Learned estimates of DFT results for known or invented materials (not simulated directly).

With ML-r2SCAN+rVV10 with HSE06 band edges, we obtain for Pna21 LiB3O5(100) on I-42m Cu2ZnGeSe4(101) a valence band discontinuity ΔE_v (positive if higher in LiB3O5) of -4.65 eV.
Calculations on Bi and C on each other's sites in TlBi(CO3)2 (C2/c) (charge: 0) with ML-DFT (r2SCAN) yield a formation energy of a pair of neighbouring anti-site defects of 2.79 eV.
Calculations on an Al-on-Mg substitution in MgTe (F-43m) with ML-hybrid DFT (HSE06) (remark: further charges may be stable) yield a (0/+) level relative to the valence band maximum of 2.92 eV.
Calculations on Ti2Zn (I4/mcm) with ML-DFT (r2SCAN) yield an electron-phonon resistivity at 300 K of 82 μΩ cm.
With ML-DFT (r2SCAN), we obtain for TlCr7(BF4)8 (P1) a shear modulus of elasticity of 6.7 GPa.
Calculations on the Sr3FePt3O12(110) surface (Cm) with ML-DFT (r2SCAN) yield a surface energy σ of 0.96 J m-2.
With ML-DFT (r2SCAN), we obtain for TbRuB2 (Pnma) a ħω_p of 2.01 eV.
With ML-DFT (r2SCAN), we obtain for a pair of Ca_Zr and Zr_Ca antisite defects in CaZrN2 (I-42d) (charge: 0) a formation energy of a pair of neighbouring anti-site defects of 1.87 eV.